Machine-learning estimates, not calculations

The nickel-vacancy pair (NiAl–VAl) in sapphire (aluminum oxide) was studied in ML-predicted HSE06, where its binding energy of the complex for neutral defects (isolated defects minus complex) equals 1.2 eV.
Within ML-predicted HSE06, the molybdenum-titanium pair (MoCa–TiCa) in cubic calcium fluoride is found to have a binding energy of the complex for Mo_Ca^-1 + Ti_Ca^-1 -> (Mo_Ca-Ti_Ca)^-2 (isolated defects minus complex) of 0.9 eV.
Within ML-estimated HSE06, the phosphorus-nitrogen pair (P_Hf–N_i) in monoclinic hafnia in P21/c, #14 is found to have a binding energy of the complex for P_Hf^+1 + N_i^+3 + 2 h⁺ -> (P_Hf-N_i)^+6 (isolated defects minus complex) of 1.62 eV.
The niobium-tantalum pair (NbSi–TaSi) in β-silicon nitride was studied in ML-estimated HSE06, where its binding energy of the complex for Nb_Si^-1 + Ta_Si^-1 -> (Nb_Si-Ta_Si)^-2 (isolated defects minus complex) equals 0.88 eV.
Vanadium (V, which isn't a vacancy) on Si's site next to interstitial Cl in 4H-SiC in P63mc was studied in ML-estimated HSE06, where its binding energy of the complex for vanadium_Si^-1 + Cl_i^+1 -> (vanadium_Si-Cl_i)^0 (isolated defects minus complex) equals 1.6 eV.
Within ML-predicted HSE06, the selenium-hydrogen pair (Se_O–H_i) in rutile titanium dioxide is found to have a binding energy of the complex for Se_O^0 + H_i^+1 -> (Se_O-H_i)^+1 (isolated defects minus complex) of 0.07 eV.
Within ML-HSE06, S on N's site next to interstitial Al in wurtzite AlN in P63mc is found to have a binding energy of the complex for neutral defects (isolated defects minus complex) of 1.38 eV.
The magnesium-lithium pair (Mg_Si–Li_i) in c-silicon was studied in ML-predicted HSE06, where its binding energy of the complex for Mg_Si^0 + Li_i^+1 -> (Mg_Si-Li_i)^+1 (isolated defects minus complex) equals 0.53 eV.